Surrogate-model predictions

[ML-estimated r2SCAN+rVV10] GaAs(110)/SrN₂O₆(110): work per unit area to separate the interface into two free surfaces = 0.3 J/m2
[ML-estimated r2SCAN+rVV10] tetragonal MoO₂(101)/InF₃(0001) (remark: this method failed a lab check: work of separation): work per unit area to separate the interface into two free surfaces = 1.55 J/m2
[ML-estimated r2SCAN+rVV10] I4/mmm ZrH2(101) on I4/mmm Hf3Te2(001): work per unit area to separate the interface into two free surfaces = 0.62 J/m2
[ML-estimated r2SCAN+rVV10] ScB₁₂(110)/Ca₂Ta₂O₇(110) (remark: this method failed a lab check: work of separation): work per unit area to separate the interface into two free surfaces = 1.7 J/m2
[ML-estimated r2SCAN+rVV10] PdCoO₂(0001)/Cs₂Se₃(110) (remark: this method failed a lab check: work of separation): work per unit area to separate the interface into two free surfaces = 1.29 J/m2
[ML-estimated r2SCAN+rVV10] Li(110)/HoRh(100): work per unit area to separate the interface into two free surfaces = 2.35 J/m2
[ML-estimated r2SCAN+rVV10] β-MoTe₂(001)/CsAgO(110) (remark: this method failed a lab check: work of separation): work per unit area to separate the interface into two free surfaces = 0.4 J/m2
[ML-estimated r2SCAN+rVV10] Ba₂Nb₅O₉(001)/Y₆WO₁₂(112̄0) (remark: this method failed a lab check: work of separation): work per unit area to separate the interface into two free surfaces = 1.44 J/m2
[ML-estimated r2SCAN+rVV10] CaMg₂N₂(0001)/FeSi(110): work per unit area to separate the interface into two free surfaces = 1.96 J/m2
[ML-estimated r2SCAN+rVV10] CoSi(100)/BaO₂(110) (remark: this method failed a lab check: work of separation): work per unit area to separate the interface into two free surfaces = 1.59 J/m2
[ML-estimated r2SCAN+rVV10] P-3m1 CaO2H2(0001) on R-3 SbI3(0001): work per unit area to separate the interface into two free surfaces = 0.22 J/m2
[ML-estimated r2SCAN+rVV10] Fm-3m ScSb(100) on P63/mmc Ti2AlC(0001): work per unit area to separate the interface into two free surfaces = 2.85 J/m2
[ML-estimated r2SCAN+rVV10] KSmS₂(0001)/Bi₂O₂Te(112): work per unit area to separate the interface into two free surfaces = 0.46 J/m2
[ML-estimated r2SCAN+rVV10] TbAs(100)/HfTe₂(0001): work per unit area to separate the interface into two free surfaces = 0.42 J/m2
[ML-estimated r2SCAN+rVV10] Rh(100)/LaZn₅(112̄1): work per unit area to separate the interface into two free surfaces = 4.21 J/m2
[ML-estimated r2SCAN+rVV10] AgMg(110)–Ta-terminated 211 MAX-structured Ta₂AlC(0001) interface (remark: this method has passed no lab check, and failed one on pairs that react): reversible work per unit area to separate the interface into two free surfaces = 3.22 J/m2